Estimated by a model fitted to DFT

crystal & theory & work of separation W_sep [J/m2] \\
\hline
cubic SiGe(110) deposited on rhombohedral NaHoS2(10-14) & estimated r²SCAN+rVV10 & 0.75 \\
tetragonal TaMoN(001) deposited on cubic LaSb(100) & estimated r²SCAN+rVV10 & 1.16 \\